Surrogate-model predictions

| Crystal | Theory | Remark | Work of separation [J/m²] |
|---|---|---|---|
| cubic CaO(100)/α-CdP2(100) junction | estimated r2SCAN+rVV10 | - | 0.56 |
| fluorite-structured CaF2(111)/Zr(0001) interface | estimated r2SCAN+rVV10 | this method failed a lab check: a work of adhesion's change between two substrates | 0.78 |
| cubic TaIr3(100)/orthorhombic PdGe(101) junction | estimated r2SCAN+rVV10 | - | 3.98 |
| cubic RbI(110)/cubic Lu2O3(110) junction | estimated r2SCAN+rVV10 | - | 0.53 |
| cubic SrMg(111)/NaCl-type ThGe(100) junction | estimated r2SCAN+rVV10 | - | 1.4 |
| cubic Cu3Au(110)/WC-type MoP(10-11) junction | estimated r2SCAN+rVV10 | - | 3.05 |
| hexagonal Ru(10-11)/monoclinic BiO2(100) junction | estimated r2SCAN+rVV10 | this method failed a lab check: work of separation | 1.78 |
| P-3m1 TiTe2(0001) on Fm-3m YH2(111) | estimated r2SCAN+rVV10 | - | 1.49 |
| α2-Ti3Al(10-10)/cubic Ir(111) junction | estimated r2SCAN+rVV10 | - | 5.72 |
| tetragonal Tb2O2Te(101)/hexagonal TlInS2(0001) junction | estimated r2SCAN+rVV10 | - | 0.63 |
| cubic Ir(111)/orthorhombic Pt2Ge3(100) junction | estimated r2SCAN+rVV10 | - | 3.61 |
| tetragonal ZrH2(101)/hexagonal Co(10-11) junction | estimated r2SCAN+rVV10 | - | 3.08 |
| cubic TiN(100)/rhombohedral SrCeN2(10-14) junction | estimated r2SCAN+rVV10 | this method failed a lab check: work of separation | 1.19 |
| rhombohedral InF3(10-14)/rock-salt NdN(100) junction | estimated r2SCAN+rVV10 | - | 2.34 |
| cubic Fe4N(100)/rutile IrO2(100) junction | estimated r2SCAN+rVV10 | - | 4.85 |
| Hf-terminated orthorhombic perovskite-structured SrHfO3(101)/CoAl(110) interface | estimated r2SCAN+rVV10 | this method failed a lab check: a work of adhesion's change between two substrates | 1.72 |
| fcc Co(100)/ε-ZnO2H2(001) junction | estimated r2SCAN+rVV10 | this method failed a lab check: work of separation | 1.42 |
| orthorhombic ZnSiN2(100)/orthorhombic Na2PtO2(011) junction | estimated r2SCAN+rVV10 | - | 1.64 |
| cubic Ti2C(111)/γ′-Cu3Al(100) junction | estimated r2SCAN+rVV10 | - | 4.15 |
| orthorhombic perovskite-structured LaGaO3(100)/Ir(111) interface | estimated r2SCAN+rVV10 | this method failed a lab check: a work of adhesion's change between two substrates | 1.49 |
| rhombohedral ZnPtF6(01-12)/trigonal SiO2(01-11) junction | estimated r2SCAN+rVV10 | - | 1.17 |
| cubic MgAg(100)/cubic CsPbF3(100) junction | estimated r2SCAN+rVV10 | this method failed a lab check: work of separation | 1.03 |
| hexagonal Zr5Ge3(10-10)/fcc Ag(100) junction | estimated r2SCAN+rVV10 | - | 2.6 |
| monoclinic LuTaO4(010)/scheelite-type CaZnF4(112) junction | estimated r2SCAN+rVV10 | - | 1.28 |